formula	symmetry	system	method	remark	result
MgBeSe2	Pna21, no. 33	silicon dopant on a magnesium site, in the growth regime where the defect forms most readily	ML-r²SCAN with HSE06 band edges	further charges may be stable	formation energy with the Fermi level at midgap 1.8 eV
single-layer tin disulfide/niobium carbide (100) interface	-	-	ML-r²SCAN+rVV10	-	ideal work of separation (unrelaxed) 1.1 J/m2